These calculated values have been blurred a little, so none is exact.

Result for Ru with In in solid solution (400 K), approximate r²SCAN level, segregation energy at the deepest site: about -1.13 eV.
Property: segregation energy at the deepest site; system: Ta with S in solid solution (450 K); approximate r²SCAN value: about -3.12 eV.
For reference, the approximate r²SCAN segregation energy at the deepest site for Ag with Cr in solid solution (500 K) is about 0.19 eV.
In approximate r²SCAN, the segregation energy at the deepest site associated with K in Mo at 400 K is about -2.68 eV.
In this work, the segregation energy at the deepest site for Pd with Tl in solid solution (400 K) at the approximate r²SCAN level is -0.66 eV.
The segregation energy at the deepest site for Sb in Ag at 600 K, according to approximate r²SCAN, is about -0.46 eV.
Result for Co with Mn in solid solution (400 K), approximate r²SCAN level, segregation energy at the deepest site: about -0.29 eV.
For B in Co at 700 K, we find the approximate r²SCAN segregation energy at the deepest site to be about -2.3 eV.
For B in Mo at 600 K, the approximate r²SCAN segregation energy at the deepest site is about -4.26 eV.
With exchange and correlation described by approximate r²SCAN, the segregation energy at the deepest site for Mo with Pd in solid solution (900 K) is -1.83 eV.
For Pt in Ni at 550 K, the segregation energy at the deepest site at the approximate r²SCAN level of theory is -0.46 eV.
In approximate r²SCAN, the segregation energy at the deepest site associated with Ta in Cu at 500 K is about -0.83 eV.
The approximate r²SCAN segregation energy at the deepest site for F solute in hcp Co at 550 K is -0.95 eV.
Next is Al with N in solid solution (700 K), where approximate r²SCAN puts the segregation energy at the deepest site at -0.60 eV.
Modelling Ni in Mo at 550 K with approximate r²SCAN, one finds that the segregation energy at the deepest site is -1.85 eV.
Here the segregation energy at the deepest site for Co with Au in solid solution (550 K) is given by approximate r²SCAN as about -0.99 eV.
